Neural-network predictions for materials that may not exist (not calculations).

crystal & symmetry & method & predicted bandgap [eV] \\
\hline
NaLaOTe & #129 & ML-DD-RSH-CAM with spin-orbit coupling & 3.34 \\
NaLiZn$_3$O$_4$ & #8 & ML-HSE06 & 2.98 \\
Rb$_2$AsPN$_4$ & #1 & ML-HSE06 & 3.82 \\
CsSrCeBiO$_6$ & #2 & ML-HSE06 & 3.01 \\
Cu$_3$Cd$_2$NiO$_6$ & #11 & ML-HSE06 & 2.19 \\
Cu$_2$NbO$_4$F & #5 & ML-HSE06 & 3.29 \\
Cs8PdI6 & Fm-3m & ML-HSE06 & 1.79 \\
Ba$_2$Ge$_2$S$_3$O$_{15}$ & #62 & ML-DD-r2SCANH with spin-orbit coupling & 7.91 \\